# Machine-learning estimates (not calculations)

ML-r²SCAN+rVV10 run on amorphous Hf0.66Nb0.34O2.17 (remark: a learned potential made the glass) finished: Young's modulus of elasticity = 122 GPa